Estimates, from a fitted model

Columns: ML-estimated energy gap [eV]; ML-estimated Young's modulus [GPa]
In0.1Ga0.9P = 2.2 130
Zn₀.₅₄Mn₀.₄₆Ga₂S₄ = 3.2 68
BaGeTeO6 = 4.5 120
S₂Cr₂N₂O₁₇ = 2.8 24
CoMoPWSe₇ = 1.1 63
C₂.₉₂Sn₀.₀₈As₄ = 1.6 23
AsTe₂.₈₅K₀.₁₅ = 0.8 32
Ag2Al2SeO3 = 2.3 90
FeSe2H5O9 = 2.9 49
W₀.₉₄Mo₀.₀₆Se₂ = 1.6 90
Na2AuSO4F3 = 3.0 34
Nb₀.₅Hf₀.₆N₀.₄O₁.₅ = 1.6 270
ordered NaAl₀.₅Ga₀.₅Te₂ = 1.7 29
TmPS4 = 3.0 51
BReF = 1.4 230
(NH4)2PdCl6 = 2.5 19
Na0.94K0.06AuF4 = 3.4 35
Zn₂MnSn₂Se₆ = 1.4 45
CuBr₁.₈₈Cl₀.₁₂ = 1.6 19
Cs₂RbIn₃Se₆ = 2.6 25
Tl₄Sn₅Se₁₂ = 1.2 32
Cs₁.₉Tl₀.₁ReCl₆ = 2.1 17
Sb₀.₁₄Bi₀.₈₆SI = 1.6 29
Cs₂LaAs₂Se₇ = 1.6 23
Gd₄Ti(SeS)₄ = 0.55 80
PHOS = 4.3 18
CrTlSeO [R-3m, No. 166] = 0.68 80
NbV₂N₈ = 1.4 140
Na₂SrSi₀.₀₂Sn₀.₉₈S₄ = 3.2 40
Al₂La₄Pb₄S₁₃ = 2.0 66
NaCe(PTe3)2 [P21/c] = 1.1 29
PdPtRbS₃ = 1.5 38